These calculated values have been blurred a little, so none is exact

ferroelectric orthorhombic HfO2, Si at a site normally held by Hf immediately neighbouring F on the O sublattice / approximate HSE06 (remark: some electrons of F_O–Si_Hf(-2) may be the host's own; some electrons of F_O–Si_Hf(-3) may be the host's own) / transition level above valence band (-2/-3): 5.38 eV